Predictions of a model fitted to DFT for known or invented materials (not simulated directly):

According to ML-r2SCAN+U, monoclinic Fe$_{2}$Ag$_{3}$Sn$_{7}$F$_{21}$ (C2/m) has an electron band mass of 0.9 m₀.

According to ML-DFT-r2SCAN, the (Pt_Sn + Sn_Pt) defect complex in monoclinic Pt$_{3}$Sn$_{4}$ (C2/m) (charge: 0) has a total energy change on exchanging the positions of two nearby atoms of 2.1 eV.

At the ML-r2SCAN+rVV10 level, amorphous 44HfO$_{2}$-26MgO-25SiO$_{2}$-5TiO$_{2}$ (mol%) (remark: a learned potential made the glass) shows a formation energy relative to the pure elements of -3.3 eV/atom.

According to ML-DFT-HSE06, monoclinic Sr$_{3}$CaZn$_{2}$As$_{4}$ (C2/m) has an estimated energy band gap of 1.1 eV.

According to ML-DFT-r2SCAN, orthorhombic Ba$_{10}$Gd$_{3}$Y$_{2}$Cu$_{15}$O$_{35}$ (Pmmm) has a modulus of rigidity (G) of 65 GPa.

According to ML-DFT-r2SCAN, amorphous Al$_{2}$O$_{3}$ with an YHf overlayer, with 4.5 interfacial O atoms per nm² (remark: a learned potential made the glass; this method failed a lab check) has an effective work function of the metal on the dielectric of 3.3 eV.

According to ML-DFT-PBEsol, the (10-11) surface of HfNb5Mo4 (R-3m) has a workfunction of 3.8 eV.

At the ML-DFT-r2SCAN level, the (0001) surface of Mo2RhN (P-6m2) shows a workfunction of 5.5 eV.

According to an ML model of a learned potential, amorphous 40.6La$_{2}$O$_{3}$-43.8SiO$_{2}$-15.6Sc$_{2}$O$_{3}$ (mol%) has a dens. of 5.0 g/cm³.

At the ML-r2SCAN with HSE06 band edges level, La$_{5}$Si$_{3}$ on a c-BN(001) substrate (remark: this method failed a lab check) shows an electron injection barrier of 3.4 eV.

At the ML-DFT-r2SCAN level, amorphous HfO$_{2}$ with a CoTi overlayer (remark: a learned potential made the glass) shows a work per unit area to separate the interface without relaxation of 3.4 J/m^2.

According to ML-DFT-r2SCAN, Lu and W on each other's sites in Lu2WO6 (Pca21) (charge: 0) has a total energy change on exchanging the positions of two nearby atoms of 2.8 eV.